Neural-network predictions for real and hypothetical materials (not first-principles results)

[ML-r2SCAN+rVV10 with HSE06 band edges] BP(111)A covered by Na(110), fit 3 (remark: this method failed a lab check): n-type Schottky barrier = 1.12 eV
[ML-DFT (r2SCAN)] a-ZrO2 covered by Pt3Os (remark: a learned potential made the glass; this method failed a lab check): effective workfunction Φ_eff = 4.91 eV
[ML-HSE06 on a learned potential's paths] AlSeO4 (space group C2/m), Vac_O migration, ion charge: -2, path: the easiest: E_m = 0.88 eV
[ML-r2SCAN+rVV10] amorphous B57Y24Au19 oxide (remark: a learned potential made the glass): mass density ρ_m = 4.59 g/cc
[ML-r2SCAN with hybrid band edges] a-B2Ti2O7/1L WS2 interface (remark: a learned potential made the glass; this method failed a lab check): conduction band offset (B2Ti2O7 minus WS2) = 0.53 eV
[ML-r2SCAN+rVV10] a-Ti19Ba15.6Ta3.4O62 (remark: a learned potential made the glass): per-atom formation energy = -3.36 eV/atom
[ML-DFT (r2SCAN)] BaPd2In2(131) surface (space group C2/m): electron work function = 3.40 eV
[ML-DFT (r2SCAN)] BeTe(001) with a VH2 overlayer: interfacial energy σ = 1.11 J/m^2
[ML-HSE06 with spin–orbit coupling] AlAs0.25P0.75/Al0.3125Ga0.6875As interface, coherently strained to (110)-oriented GaAs (remark: this method failed a lab check): conduction band offset of Al0.3125Ga0.6875As with respect to AlAs0.25P0.75 = 0.38 eV
[ML-r2SCAN+U] Ba3MnPu2O9 (space group P321): conduction-band effective mass = 16.1 m₀
[ML-HSE06 with spin–orbit coupling] In0.4375Ga0.5625As0.0625P0.9375/InAs0.5625P0.4375 on GaAs(001) (remark: this method failed a lab check): conduction band offset of InAs0.5625P0.4375 with respect to In0.4375Ga0.5625As0.0625P0.9375 = -0.56 eV
[ML-DD-RSH-CAM] GaTe (space group P63/mmc), F on Te's site (remark: further charges may be stable): (0/1-) thermodynamic transition level above the valence band edge = 0.32 eV